Machine-learning estimates, not calculations

{"formula": "hexagonal Hf (10-10)/orthorhombic AuSn4 (110) junction", "xc": "ML-estimated r2SCAN+rVV10", "W_sep [J/m2]": 2.88}
{"formula": "Cmcm V2B3(111) on Cmcm LaRh(010)", "xc": "ML-estimated r2SCAN+rVV10", "W_sep [J/m2]": 2.38}
{"formula": "R-3m Ca2Pt3O8(0001) on Fm-3m Li2O(111)", "xc": "ML-estimated r2SCAN+rVV10", "W_sep [J/m2]": 1.21}
{"formula": "Fm-3m Co2MnSn(110) on Fm-3m Au(110)", "xc": "ML-estimated r2SCAN+rVV10", "W_sep [J/m2]": 2.79}
{"formula": "face-centered cubic Pb (100)/orthorhombic Al2TiO5 (011) junction", "xc": "ML-estimated r2SCAN+rVV10", "remark": "this method failed a lab check: work of separation", "W_sep [J/m2]": 0.32}
{"formula": "cubic MgS (100)/trigonal Er2O2Se (01-11) junction", "xc": "ML-estimated r2SCAN+rVV10", "W_sep [J/m2]": 1}
{"formula": "I41/amd BaCu2O2(100) on Fd-3m MgAl2O4(111)", "xc": "ML-estimated r2SCAN+rVV10", "W_sep [J/m2]": 2.73}
{"formula": "Pnma PtGe(101) on R-3m LiPb(11-20)", "xc": "ML-estimated r2SCAN+rVV10", "W_sep [J/m2]": 1.67}
{"formula": "P63/mmc Ti2GaC(0001) on Pmmn CrSBr(001)", "xc": "ML-estimated r2SCAN+rVV10", "remark": "this method failed a lab check: work of separation", "W_sep [J/m2]": 1.05}
{"formula": "L12 TmIn3 (110)/cubic Rb3AuO (110) junction", "xc": "ML-estimated r2SCAN+rVV10", "remark": "this method failed a lab check: work of separation", "W_sep [J/m2]": 0.98}
{"formula": "P42/mnm MgTa2O6(100) on Pnma Ca2Ge(100)", "xc": "ML-estimated r2SCAN+rVV10", "W_sep [J/m2]": 1.14}
{"formula": "hexagonal WC (11-20)/fcc Cu (100) junction", "xc": "ML-estimated r2SCAN+rVV10", "W_sep [J/m2]": 3.63}